Estimates, from a fitted model

For each compound: ML-estimated band gap E_g [eV]; ML-estimated thermal conductivity [W/(m K)]; ML-estimated formation enthalpy [eV/atom]; ML-estimated Youngs modulus [GPa]; ML-estimated mean atomic volume [Å^3]
NaCuIn2GeS6 is 2.31 1.18 -0.73 45 23
KMgSb0.99As0.01 (space group P4/nmm, no. 129) is 0.98 3.43 -0.67 37 32
Co2Bi2MoHO9 is 2.03 1.28 -1.48 79 12.9
KNbGeS5 (space group P-1) is 1.75 1.24 -0.95 37 24
LiKCr2O7 (space group P21/c, no. 14) is 2.28 1.74 -1.92 32 14.8
Fe0.9Si2.1O4 is 3.21 4.23 -2.63 150 11.4
Tb5NdS9 is 2.30 1.42 -2.36 90 23
B5PbO9F is 3.41 3.01 -2.37 90 11.1
Mg2P1.98Se0.02O7 is 8.23 5.1 -2.88 170 10.8
CaHo2O5Pd is 2.43 2.22 -3.07 180 12.8
Pb3CuNb2O9 is 2.24 1.46 -2.00 120 13.4
Ba2P2S2O11 is 7.04 2.44 -2.50 65 14.3
Gd3.35Sc0.65S6 is 1.92 1.22 -2.31 90 22
CuSbPbS1.46Se1.54 is 1.04 0.54 -0.35 45 24
CuAu0.95Al0.05Cl4 is 1.62 1.29 -0.57 19 24
BeIn2O4 is 3.60 11.6 -2.22 200 11.1
Dy2.85Gd0.15CoInS7 is 1.42 1.17 -1.68 80 21
Hf0.0412Zr0.9888Se2 is 1.12 5.3 -1.51 57 25
Ga0.2HgIn1.8Se4 is 1.44 1.09 -0.55 43 28
NaYTe2 is 2.29 1.98 -1.52 48 31
Mg(InTe2)2 is 1.56 1.36 -0.59 34 34
NaReO3.76Te0.24 is 3.18 1.74 -1.79 43 14.8
AlAsSe4 is 1.82 1.68 -0.46 27 27
SrNd2CoO5 is 2.19 1.88 -3.02 150 14.0
IrPbSe2O6 is 2.90 2.01 -0.96 60 15.0
Be0.05Zn0.95O (space group P63mc, no. 186) is 3.38 18.4 -1.86 120 11.8
Al0.9Ga0.1As is 2.25 22.4 -0.57 100 23
Mn4Si3CO12 is 5.26 2.03 -2.51 120 11.5
ZnGa4As4S0.9Se0.1 is 1.60 6.4 -0.51 100 22
Zr2NiS2N2 is 1.13 5.1 -1.44 160 14.8
MoO0.7Se1.3 is 1.45 16.2 -1.12 90 17.6
CdRbS3Sb (space group Cmcm) is 2.30 0.71 -0.78 30 28